Properties predicted by machine learning for possibly hypothetical materials (not first-principles results)

Within ML-r2SCAN, TiRuRhIn (F-43m) is found to have an intraband plasma frequency of 1.2 eV. Hf0.84W0.08Ca0.08OxNy glass (N/(N+O) = 0.45) was studied in ML-r2SCAN (remark: a learned potential made the glass), where its static relative permittivity εr equals 23. the interface of Ga0.4375Al0.5625P with In0.1875Al0.625Ga0.1875P (substrate: GaAs0.375P0.625(001)) was studied in ML-HSE06+SOC (remark: this method failed a lab check), where its valence-band edge of Al0.5625Ga0.4375P above that of In0.1875Al0.625Ga0.1875P equals 0.1 eV. Within ML-r2SCAN on a learned potential's paths, W migration by the vacancy mechanism in W (P63/mmc) (path: the easiest) is found to have a barrier height for migration of 2.0 eV. K2Sn3Te8PtPb3 (P4/m) was studied in ML-r2SCAN and r2SCAN+rVV10, where its clamped-ion dielectric permittivity ε(∞) equals 13. Within ML-r2SCAN, a HfSi2/GaN(10-10) Schottky contact is found to have an interfacial energy γ of 0.6 J m⁻². the Ba5Zn3Cu2 (100) surface (P4/mmm) was studied in ML-r2SCAN+rVV10, where its vacuum work function equals 2.6 eV. Within ML-r2SCAN+rVV10 with HSE06 band edges, the monolayer PtS2/1T-TaSe2 interface (remark: this method failed a lab check) is found to have an n-type Schottky barrier height of 0.8 eV.